Properties predicted by machine learning for known or invented materials (not calculations):

ordered SrSe<sub>0.5</sub>S<sub>0.5</sub> in R-3m, rhombohedral by ML-r2SCAN+rVV10 => maximum longitudinal phonon frequency at the Gamma point 267 cm^-1
Tl3Si(PO3)F6 in P63/mmc by ML-r²SCAN => maximum longitudinal phonon frequency at the Gamma point 1100 cm^-1
yttrium sesquitelluride in P2<sub>1</sub>/m, monoclinic by ML-r²SCAN => maximum longitudinal phonon frequency at the Gamma point 208 cm^-1
PdNiF<sub>6</sub> in P-1, triclinic by ML-r2SCAN+rVV10 => maximum longitudinal phonon frequency at the Gamma point 654 cm^-1
Cd9Ga4Te11 in Pmm2 by ML-r2SCAN+rVV10 => maximum longitudinal phonon frequency at the Gamma point 199 cm^-1
LiBiPd2O4 in P4/nmm by ML-r²SCAN => maximum longitudinal phonon frequency at the Gamma point 633 cm^-1
Zn<sub>2</sub>CdF<sub>6</sub> in Pnnm, orthorhombic by ML-r²SCAN => maximum longitudinal phonon frequency at the Gamma point 505 cm^-1
ordered Sr<sub>0.4</sub>Ca<sub>0.6</sub>CdSe<sub>2</sub> in P3m1, trigonal by ML-r2SCAN+rVV10 => maximum longitudinal phonon frequency at the Gamma point 256 cm^-1
ScP in F-43m by ML-r2SCAN+rVV10 => maximum longitudinal phonon frequency at the Gamma point 390 cm^-1
SrFeIrS<sub>6</sub> in P312, trigonal by ML-r2SCAN+U => maximum longitudinal phonon frequency at the Gamma point 424 cm^-1
RaAl<sub>4</sub>Te<sub>7</sub> in Pmm2, orthorhombic by ML-r²SCAN => maximum longitudinal phonon frequency at the Gamma point 373 cm^-1
Ca<sub>4</sub>BiAsO in I4mm, tetragonal by ML-r²SCAN => maximum longitudinal phonon frequency at the Gamma point 409 cm^-1